| crystal | space group | system | theory | remark | result |
|---|---|---|---|---|---|
| amorphous La23.8Si8.4Al6.1O61.7 | - | - | an ML model of a learned potential | - | specific mass 5.11 g/cm3 |
| In0.1875Al0.625Ga0.1875As0.25Sb0.75/In0.0625Ga0.9375Sb heterostructure, (110) orientation, at the in-plane lattice constant of InP | - | - | ML-HSE06 + spin-orbit coupling | this method failed a lab check | conduction band offset of the second layer with respect to the first layer -0.15 eV |
| rhombohedral DyRbS2 | R-3m | Sb replacing S (SbS) | ML-hybrid DFT (HSE06) | further charges may be stable; 4f levels left out | (0/+) charge transition level above the VBM 1.08 eV |
| Pnma SrZrO3(001) on R-3 Ba2BiSbO6(01-12) | - | - | ML-r2SCAN+rVV10 | this method failed a lab check | interfacial work of separation 1.24 J m-2 |
| rhombohedral Ti6GaTe14 | R-3 | - | ML-HSE06+D3 | - | ΔEf -0.69 eV atom⁻¹ |
| Al(111) (Fm-3m)/LaScO3(001) (Pnma) interface | - | - | ML-r2SCAN+rVV10 with HSE06 band edges | this method failed a lab check | φBn 1.76 eV |
| Sc5Sb2 | Cmcm | - | ML-r2SCAN+rVV10 | - | estimated energy band gap 0.00 eV |
| Ag2MgSiS4 | Pc | carriers: holes | ML-HSE06 with spin-orbit coupling where it matters, averaged at 300 K, over all directions | - | ⟨mh*⟩ (HSE06) 1.84 m₀ |
| tetragonal NbAgTl2S4 | I-4 | (001) face | ML-DFT (r2SCAN) | - | surface energy per unit area 0.17 J m-2 |
| orthorhombic AgGa7 | Cmmm | (131) face | ML-DFT (r2SCAN) | - | surface energy per unit area 0.46 J m-2 |
| Al0.0625Ga0.9375As0.8125Sb0.1875/AlAs0.3125Sb0.6875 heterostructure, (001) orientation, at the in-plane lattice constant of Al0.6875Ga0.3125Sb | - | - | ML-HSE06 + spin-orbit coupling | this method failed a lab check | conduction band offset of the second layer with respect to the first layer 0.91 eV |
| monoclinic Ga2Fe5Hf5 | C2/m | (311) face | ML-DFT (r2SCAN) | - | work function 4.19 eV |